Surrogate-model predictions

* film of Pt3Sn(111) on HfC(001) (rock salt type): ML-r2SCAN+rVV10 (remark: this method has passed no lab check, and failed one on pairs that react) work of separation 2.59 J/m²
* film of Cr3C(011) on Ir2Si(010): ML-r2SCAN+rVV10 work of separation 5.12 J/m²
* film of Pd4Se(001) on K3OI(100): ML-r2SCAN+rVV10 (remark: this method failed a lab check: work of separation) work of separation 1.76 J/m²
* film of YCu5(10-10) on PdHg(111): ML-r2SCAN+rVV10 work of separation 3.01 J/m²